# Predictions of a model fitted to DFT for materials that may not exist

cubic Cs2TeCl6 (111) covered by trigonal TiS2 (0001)
functional: ML-r2SCAN+rVV10
minimum interfacial distance: 3.58 Å

trigonal SiO2 (10-10) covered by tetragonal CaMoO4 (001)
functional: ML-r2SCAN+rVV10
minimum interfacial distance: 1.66 Å